Estimates, from a fitted model

# ML-estimated band gap [electronvolts]; ML-estimated formation enthalpy [eV/atom]; ML-estimated Debye temperature [K]
Rb2TeS3 = 2.26 -0.8 154
Pb0.4Mg0.3Sr0.276Ca0.024MoO4 = 3.48 -2.2 315
Rb2H2C3S2O7F6 = 6.39 -1.6 203
In1.4Ga0.6HgSe4 = 1.62 -0.57 181
Br9Rb3Sc2 = 3.80 -2.1 150
Ca2.25Zn0.75N2 = 1.59 -0.8 456
CdAl4P4Se = 2.30 -0.76 392
KZn2BiBr2O3 = 3.79 -1.5 193
Ca6Na2Nb3Y5O22 = 4.44 -3.4 503
Hg2CdZnTe4 = 0.56 -0.34 156
Sm(RbS)3 = 3.09 -1.7 182
Yb0.96Er0.04CuB5O10 = 3.70 -2.7 667
P0.2As1.8O3 = 4.15 -1.5 258
NaIn0.9Ga0.1Se2 = 2.71 -1.0 211
KLiZn0.99Hg0.01S2 = 3.59 -1.3 329
BiBTe0.85P0.15O6 = 3.32 -1.7 353
Rb3Ta2AsSe11 = 1.53 -0.80 151
Rb4.77WGa0.23O6 = 3.81 -2.1 211
LiIn0.9Fe0.1O2 = 3.14 -2.0 471
KInCo6Te5O20 = 2.80 -1.4 369
Ba3Sc2TeO9 = 4.10 -3.1 507
Cu2.07CdIn0.93Se4 = 1.06 -0.50 217
Ca2V0.2Nb0.8N3 = 2.47 -1.3 465
RbFeBr3 = 2.84 -1.3 144